1. Hf2Zr11Ti11O48 (C2): ML-r2SCAN bulk modulus 197 GPa
2. Sc4Si3N8 (P3m1): ML-r2SCAN bulk modulus 200 GPa
3. Ru3Ge (I-4): ML-r2SCAN bulk modulus 269 GPa
4. magnesium sulphate (I-4): ML-r2SCAN bulk modulus 14.0 GPa
5. Cu3Ga4V6O24 (P1): ML-r2SCAN+U bulk modulus 98 GPa
6. Ca12AlZn9In (Im-3): ML-r2SCAN bulk modulus 34.0 GPa
7. MoGe (P213): ML-r2SCAN+rVV10 bulk modulus 207 GPa
8. Pt3Zn2Se (P21/c): ML-LDA bulk modulus 163 GPa
9. ZnWF6 (R-3): ML-r2SCAN+U bulk modulus 21.9 GPa
10. Zr9Mn7Nb7C11 (I41md): ML-r2SCAN bulk modulus 172 GPa
11. Mo4RuAl6B4 (Immm): ML-LDA bulk modulus 223 GPa
12. Li2VSnRh2Au2 (P4/mmm): ML-r2SCAN bulk modulus 124 GPa
13. Rb3VMo2(SO4)6 (P-3): ML-r2SCAN+U bulk modulus 32.5 GPa
14. KBa4LiGaSb5 (I222): ML-r2SCAN+rVV10 bulk modulus 30.4 GPa
15. HfRuC5O8 (P3m1): ML-r2SCAN+rVV10 bulk modulus 45.2 GPa
16. CsSr2TaO5 (C2221): ML-r2SCAN+rVV10 bulk modulus 79 GPa
17. NaLi3Ag2Sb2 (P-4m2): ML-r2SCAN bulk modulus 44.9 GPa
18. Cu2B6SbPN10 (P-1): ML-r2SCAN bulk modulus 100 GPa
19. PON3F2 (P-1): ML-r2SCAN+rVV10 bulk modulus 12.1 GPa
20. vacancy-ordered double perovskite rubidium hexaiodoplatinate: ML-r2SCAN+rVV10 bulk modulus 15.7 GPa
21. TlGe2Te3 (P-31m): ML-r2SCAN+rVV10 bulk modulus 30.3 GPa
22. RuCoB (P21/c): ML-r2SCAN bulk modulus 280 GPa
23. LaY2In3Cu3Ni3 (P3m1): ML-r2SCAN bulk modulus 88 GPa
24. K3TaNb2(BO3)6 (P-1): ML-r2SCAN bulk modulus 58 GPa
25. Ca2OS (Pmmn): ML-r2SCAN+rVV10 bulk modulus 74 GPa
26. ThRu2Al10 (Cmcm): ML-r2SCAN bulk modulus 128 GPa
27. Sr2Y4Al2O11 (P63/m): ML-r2SCAN bulk modulus 134 GPa
28. Ca3RhZn (C2/m): ML-r2SCAN bulk modulus 32.2 GPa
29. NiCd2MgO4 (R-3m): ML-r2SCAN bulk modulus 164 GPa
30. La8InGe2Te7 (Pmm2): ML-r2SCAN+rVV10 bulk modulus 55 GPa
31. BaPtBi (C2/m): ML-r2SCAN+rVV10 bulk modulus 47.9 GPa
32. Li2Mg2O3 (R-3m): ML-r2SCAN bulk modulus 127 GPa